formula & symmetry & system & method & remark & result \\
\hline
amorphous Cu94P6 oxide & - & - & ML-r²SCAN+rVV10 & a learned potential made the glass & density 5.4 g/cm³ \\
tetragonal CeCuSb2 (cerium copper antimonide) & P4/nmm, tetragonal & - & ML-DFT (r2SCAN) & - & plasma frequency 3.5 eV \\
monoclinic LuHfF7 (lutetium hafnium fluoride) & P21/c, monoclinic & - & ML-DD-r²SCANH & - & estimated band gap 11.3 eV \\
orthorhombic BaAl4S7 (barium aluminum sulfide) & Pmn21, orthorhombic & F dopant on a S site, under the most favorable growth conditions for the defect & ML-r²SCAN with HSE06 band edges & further charges may be stable & formation energy with Fermi level in mid gap 0.5 eV \\